Approximate values from a learned model for possibly hypothetical materials (not simulated directly):

With ML-r2SCAN meta-GGA, we obtain for rhombohedral Sr3SeO6 [R-3, #148] a hole mass of 4.9 m_e.
With ML-r2SCAN+rVV10, we obtain for tetragonal ZnF2(100) on top of orthorhombic Co2Si(001) (remark: this method failed a lab check) a work of separation of 1.17 J/m².
With an ML model of the study of a defect (r2SCAN, against HSE06's band edges), we obtain for tin substituting for germanium in α-Ge3N4 (remark: further charges may be stable) a defect's formation energy in mid-gap, under the growth that favours it of 1.18 eV.
With ML-r2SCAN with HSE06 band edges, we obtain for a sulfur self-interstitial in trigonal SiS2 [P3221, #154] (remark: further charges may be stable) a transition level above valence band (0/-1) of 3.02 eV.
With ML-r2SCAN meta-GGA, we obtain for Li2PuZn [P4bm] a shear modulus of 22.2 GPa.
Calculations on rhombohedral Ir2Co3Sb [R-3m, #166] with ML-r2SCAN meta-GGA yield a bulk modulus of 202 GPa.
Calculations on Sb and Br on each other's sites in LiSb3O4Br2 [Amm2] (charge: 0) with ML-r2SCAN meta-GGA yield an energy to exchange two nearby atoms of 3.43 eV.
With ML-r2SCAN with HSE06's shift, we obtain for a-Ta0.54Ti0.27Nb0.19Ox (remark: a learned potential made the glass; this method failed a lab check) an estimated Tauc gap of 4.28 eV.